Neural-network predictions for real and hypothetical materials (not calculations).

ML-r2SCAN predicts that Mg$_3$Zn$_2$Ba$_3$ [Cmcm] has an absorption of a small sphere in water (400 to 700 nm) of 28.1 μm²/μm³. ML-r2SCAN predicts that MgPdNi$_2$V [P2$_1$/m] has an absorption of a small sphere in water (400 to 700 nm) of 11.4 μm²/μm³. ML-r2SCAN gives W$_3$PtTh$_2$Ca$_6$ [P$\bar{4}$2m] an absorption of a small sphere in water (400 to 700 nm) of 23.1 μm²/μm³. ML-r2SCAN gives PtAu$_2$Rh [P4/mmm] an absorption of a small sphere in water (400 to 700 nm) of 15.2 μm²/μm³. ML-r2SCAN predicts that In$_2$Au$_{10}$La [Fmmm] has an absorption of a small sphere in water (400 to 700 nm) of 21.8 μm²/μm³. ML-r2SCAN gives Sn$_2$Au$_2$Nb$_2$La [R$\bar{3}$m] an absorption of a small sphere in water (400 to 700 nm) of 12.0 μm²/μm³. ML-r2SCAN predicts that AuPtPd$_2$Sc$_4$ [R$\bar{3}$m] has an absorption of a small sphere in water (400 to 700 nm) of 32.0 μm²/μm³. ML-r2SCAN gives Bi$_2$SnMg$_8$ [C2/m] an absorption of a small sphere in water (400 to 700 nm) of 11.2 μm²/μm³. ML-r2SCAN gives MnAu$_6$Cu$_2$ [C2/m] an absorption of a small sphere in water (400 to 700 nm) of 23.0 μm²/μm³. ML-r2SCAN predicts that In$_6$Sr$_6$Dy [P6/mmm] has an absorption of a small sphere in water (400 to 700 nm) of 24.4 μm²/μm³. ML-r2SCAN gives YAgAl [P-6m2] an absorption of a small sphere in water (400 to 700 nm) of 25.9 μm²/μm³. ML-r2SCAN predicts that SnGa$_{12}$Ca$_4$ [Im$\bar{3}$m] has an absorption of a small sphere in water (400 to 700 nm) of 10.6 μm²/μm³.